Machine-learning estimates, not calculations

HfO2 (Pca21), La_Hf-W_Hf pair by ML-predicted HSE06 (remark: shallow levels aren't counted) => -4/-5 level relative to the VBM 5.52 eV
4H-SiC, single Se atom replacing C and C on the Si sublattice on neighbouring sites by ML-estimated HSE06 (remark: shallow levels aren't counted) => +1/0 level, VBM-referenced 2.3 eV